Neural-network predictions for materials that may not exist.

Hf<sub>3</sub>Cr<sub>7</sub> [C2/m, #12]
functional: ML-r²SCAN
resistivity times mean free path: 27.1 ×10⁻¹⁶ Ω m²

YHfSb (101) surface [I4/mmm, #139]
functional: ML-r²SCAN+rVV10
tensile surface stress averaged over directions: 1.23 N/m

Sr<sub>3</sub>Rh<sub>2</sub>Sn<sub>4</sub> [P2<sub>1</sub>/c, #14]
functional: ML-r²SCAN
interband ε2 (2 eV): 15.2

KHoSe2 [R-3m]
functional: ML-r²SCAN
vibrational free energy (100 K): 16.8 meV/atom

glassy B<sub>0.62</sub>Zn<sub>0.38</sub>O<sub>0.696</sub>N<sub>0.409</sub>
functional: ML-r²SCAN+rVV10
remark: a learned potential made the glass
mean coordination of the cations: 3.52

NaCa<sub>2</sub>ScO<sub>4</sub> [Cmmm, #65], neutral oxygen-site vacancy, under oxygen-rich conditions
functional: ML-r²SCAN
unrelaxed formation energy: 7.1 eV

C<sub>9</sub>H<sub>14</sub>N<sub>5</sub> [P2<sub>1</sub>, #4]
functional: ML-r²SCAN+rVV10
gap slope with pressure: -65 meV/GPa

ScTaO<sub>4</sub> [P2/c, #13], boron in an interstitial position
functional: ML-r²SCAN, against HSE06's band edges
defect's deepest level, from the nearer band edge: 1.46 eV